Task: estimate the ML-r2SCAN+rVV10 with HSE06 band edges result for the AgSbF<sub>6</sub>(110)/PdSe(100) heterointerface.
Answer: valence band offset of AgSbF<sub>6</sub> with respect to PdSe -1.4 eV

Task: estimate the ML-r2SCAN+rVV10 with HSE06 band edges result for the Te(10-10)/GeSb<sub>2</sub>Te<sub>4</sub>(0001) heterointerface, lattice match 2.
Answer: valence band offset of Te with respect to GeSb<sub>2</sub>Te<sub>4</sub> 0.0 eV

Q: What does ML-r2SCAN+rVV10 with HSE06 band edges give for the Nd<sub>2</sub>O<sub>2</sub>Se(0001)/PtF<sub>4</sub>(100) heterointerface (remark: 4f levels left out)?
A: The valence band offset of Nd<sub>2</sub>O<sub>2</sub>Se with respect to PtF<sub>4</sub> is 1.7 eV.

Q: What does ML-r2SCAN+rVV10 with HSE06 band edges give for the TlAsS<sub>2</sub>(001)/GaP(100) heterointerface?
A: The valence band offset of TlAsS<sub>2</sub> with respect to GaP is -0.7 eV.

Q: What does ML-r2SCAN+rVV10 with HSE06 band edges give for the MnTe(10-12)/tetragonal ZrO<sub>2</sub>(101) heterointerface?
A: The valence band offset of MnTe with respect to ZrO<sub>2</sub> is 4.1 eV.

Task: estimate the ML-r2SCAN+rVV10 with HSE06 band edges result for I41/a BaWO4(101) on P42/nmc HfO2(100).
Answer: valence band offset of BaWO<sub>4</sub> with respect to HfO<sub>2</sub> -1.0 eV

Q: What does ML-r2SCAN+rVV10 with HSE06 band edges give for the MgS(100)/GeF<sub>2</sub>(100) heterointerface?
A: The valence band offset of MgS with respect to GeF<sub>2</sub> is 1.2 eV.

Q: What does ML-r2SCAN+rVV10 with HSE06 band edges give for the CaTiO<sub>3</sub>(001)/cubic PbTiO<sub>3</sub>(110) heterointerface?
A: The valence band offset of CaTiO<sub>3</sub> with respect to PbTiO<sub>3</sub> is -1.0 eV.

Task: estimate the ML-r2SCAN+rVV10 with HSE06 band edges result for the Ca<sub>3</sub>SnO(100)/BiF<sub>3</sub>(010) heterointerface.
Answer: valence band offset of Ca<sub>3</sub>SnO with respect to BiF<sub>3</sub> 5.5 eV

Task: estimate the ML-r2SCAN+rVV10 with HSE06 band edges result for the cubic ZrO<sub>2</sub>(111)/AlP(110) heterointerface.
Answer: valence band offset of ZrO<sub>2</sub> with respect to AlP -2.5 eV

Q: What does ML-r2SCAN+rVV10 with HSE06 band edges give for the SrZn<sub>2</sub>As<sub>2</sub>(10-11)/SrF<sub>2</sub>(111) heterointerface, lattice match 2?
A: The valence band offset of SrZn<sub>2</sub>As<sub>2</sub> with respect to SrF<sub>2</sub> is 6.4 eV.

Task: estimate the ML-r2SCAN+rVV10 with HSE06 band edges result for the B(01-12)/Ca<sub>3</sub>BiN(110) heterointerface.
Answer: valence band offset of B with respect to Ca<sub>3</sub>BiN -0.6 eV

Task: estimate the ML-r2SCAN+rVV10 with HSE06 band edges result for the BaCu<sub>2</sub>Se<sub>2</sub>(001)/ZnAs(001) heterointerface.
Answer: valence band offset of BaCu<sub>2</sub>Se<sub>2</sub> with respect to ZnAs -0.2 eV

Q: What does ML-r2SCAN+rVV10 with HSE06 band edges give for the BP(110)/hexagonal ZnS(0001)B heterointerface, lattice match 2?
A: The valence band offset of BP with respect to ZnS is 1.3 eV.

Q: What does ML-r2SCAN+rVV10 with HSE06 band edges give for the Ba<sub>2</sub>NF(10-14)/LaP(100) heterointerface?
A: The valence band offset of Ba<sub>2</sub>NF with respect to LaP is -0.9 eV.

Task: estimate the ML-r2SCAN+rVV10 with HSE06 band edges result for the ScAlN<sub>2</sub>(010) [wurtzite (10-10)]/Ba<sub>3</sub>P<sub>4</sub>(110) heterointerface.
Answer: valence band offset of ScAlN<sub>2</sub> with respect to Ba<sub>3</sub>P<sub>4</sub> -1.2 eV

Q: What does ML-r2SCAN+rVV10 with HSE06 band edges give for the KH(100)/Bi<sub>2</sub>SiO<sub>5</sub>(100) heterointerface?
A: The valence band offset of KH with respect to Bi<sub>2</sub>SiO<sub>5</sub> is 0.7 eV.

Task: estimate the ML-r2SCAN+rVV10 with HSE06 band edges result for the RbLaO<sub>2</sub>(10-14)/ZrOS(110) heterointerface.
Answer: valence band offset of RbLaO<sub>2</sub> with respect to ZrOS -0.4 eV

Task: estimate the ML-r2SCAN+rVV10 with HSE06 band edges result for the BaSnO<sub>3</sub>(100)/Ta<sub>2</sub>O<sub>5</sub>(100) heterointerface.
Answer: valence band offset of BaSnO<sub>3</sub> with respect to Ta<sub>2</sub>O<sub>5</sub> 0.2 eV

Task: estimate the ML-r2SCAN+rVV10 with HSE06 band edges result for the CaF<sub>2</sub>(111)/ZnTe(110) heterointerface.
Answer: valence band offset of CaF<sub>2</sub> with respect to ZnTe -5.1 eV

Task: estimate the ML-r2SCAN+rVV10 with HSE06 band edges result for the PbClF(001)/AgCd<sub>2</sub>GaS<sub>4</sub>(100) heterointerface.
Answer: valence band offset of PbClF with respect to AgCd<sub>2</sub>GaS<sub>4</sub> -1.5 eV

Task: estimate the ML-r2SCAN+rVV10 with HSE06 band edges result for the Na<sub>3</sub>Sb(0001)/AgInSe<sub>2</sub>(001) heterointerface.
Answer: valence band offset of Na<sub>3</sub>Sb with respect to AgInSe<sub>2</sub> 0.7 eV

Q: What does ML-r2SCAN+rVV10 with HSE06 band edges give for the Cu<sub>2</sub>SnS<sub>3</sub>(010)/ThOS(001) heterointerface?
A: The valence band offset of Cu<sub>2</sub>SnS<sub>3</sub> with respect to ThOS is 1.3 eV.

Q: What does ML-r2SCAN+rVV10 with HSE06 band edges give for the NdOCl(001)/MgI<sub>2</sub>(0001) heterointerface (remark: 4f levels left out)?
A: The valence band offset of NdOCl with respect to MgI<sub>2</sub> is -1.2 eV.